compound, symmetry, functional, isotropic surface stress f (tensile positive) [N/m]
BaSrZnTeO6 (001), "P4/nmm, #129", ML-DFT (r2SCAN), 0.86
SO2 (011), "P2_12_12_1, #19", ML-r2SCAN+rVV10, 0.00